Estimates for ideal, clean interfaces

compound; method; remark; result
HoRh(110)/Na(100) interface; ML-predicted r2SCAN+rVV10; -; separation work 1 J/m²
Pt2B(10-10)/NbGe2(0001) interface; ML-predicted r2SCAN+rVV10; -; separation work 3.1 J/m²
B-ended ScB2(11−21) (aluminium diboride type)–Mo(110) interface; ML-predicted r2SCAN+rVV10; this method has passed no lab check, and failed one on pairs that react; ideal work of separation (W_sep) 4.9 J/m²
Ag3Sn(100)/tetragonal HfO2(100) interface; ML-predicted r2SCAN+rVV10; this method failed a lab check: work of separation; separation work 0.8 J/m²